Machine-learned estimates follow: all values approximate what the named method would give, and none is a calculation or measurement. Some random noise has been added.

ML-estimated hybrid DFT (HSE06) | Ca on Zn's site next to interstitial Pd in zinc-blende ZnS (F-43m) | binding energy (positive if they attract) (between neutral defects) | about 0.8 eV
For a system consisting of the (C_N–Cr_i) defect complex in c-boron nitride, the ML-estimated hybrid DFT (HSE06) complex binding energy (isolated defects minus complex) for neutral pair from neutral constituents is 5.00 eV.
ML-estimated hybrid DFT (HSE06) puts the neutral-pair binding energy (positive when the pair is more stable than its separate neutral parts) for the nearest-neighbour configuration of a single Cu adatom and a single Zn adatom in 1L-WS₂ at 1.6 eV.
ML-estimated hybrid DFT (HSE06) | As on Ga's site next to Bi on Zn's site in InGaZnO4 (P2/m, an ordered alloy) | pair binding energy (neutral defects, > 0 is attractive) | 0.9 eV
For the pairing energy (energy cost of separating the pair) for neutral pair from neutral constituents of the (Cu_Zn + Scᵢ) complex in zinc blende TeZn, ML-estimated hybrid DFT (HSE06) yields about 2.9 eV.
We report the ML-estimated hybrid DFT (HSE06) complex binding energy for neutral defects (positive means attraction) for Ba on Sn's site next to interstitial Fe in alpha-SnO (P4/nmm) as 0.6 eV.
The pair binding strength (energy by which the neutral pair lies below its separate neutral constituents) for Sb substituting for Te in the first coordination shell of a single W adatom in 1L-MoTe₂, according to ML-estimated hybrid DFT (HSE06), is about 1.70 eV.
For the binding energy (positive if they attract) (between neutral defects) of a nearest-neighbor Va_O–C_Zn pair in ZnO, ML-estimated hybrid DFT (HSE06) yields 0.6 eV.
If you need the E_bind for neutral pair from neutral constituents (isolated defects minus complex) for the S_i-Ni_Be associate in bromellite (beryllium monoxide), ML-estimated hybrid DFT (HSE06) gives about 7.7 eV.
The ML-estimated hybrid DFT (HSE06) binding energy (positive if they attract) (between neutral defects) for the Mn interstitial next to a Br-for-O substitution in alpha-aluminum(III) oxide (R-3c) is -0.8 eV.
Checked the ML-estimated hybrid DFT (HSE06) pair binding energy (neutral pair from neutral constituents, energy cost of separating the pair) for substitutional phosphorus on the aluminum site paired with the aluminum self-interstitial in alpha-Al₂O₃ (R3̄c) and got 2.87 eV.
If ML-estimated hybrid DFT (HSE06) is used for a selenium substitutional on phosphorus neighboring lithium in an interstitial position in indium phosphide, the resulting E_bind (energy released on pairing) for neutral defects is 0.1 eV.
ML-estimated hybrid DFT (HSE06) binding energy (positive if they attract) (between neutral defects) for interstitial F next to interstitial Fe in zinc-blende ZnS (F-43m): 3.35 eV.
Within the ML-estimated hybrid DFT (HSE06) approximation, the complex binding energy (neutral pair from neutral constituents, energy cost of separating the pair) for the S<sub>i</sub>–Nb<sub>i</sub> pair in rhombohedral lanthanum aluminium oxide (R-3c, no. 167) takes the value about 5.29 eV.
Estimated binding energy (neutral defects, positive means attraction) for gallium-site lanthanum paired with a tantalum interstitial defect in monoclinic gallia (ML-estimated hybrid DFT (HSE06)): 0.9 eV.
The ML-estimated hybrid DFT (HSE06) prediction for the pairing energy (positive means attraction) for neutral defects of Bi on N's site next to Ru on N's site in Si2N2O (Cmc21) is 1.3 eV.
Q: What is the ML-estimated hybrid DFT (HSE06) Eb (energy released on pairing) for neutral pair from neutral constituents for the Nb_i–Ru_i center in h-BN (P6_3/mmc, no. 194)? A: 1.6 eV.
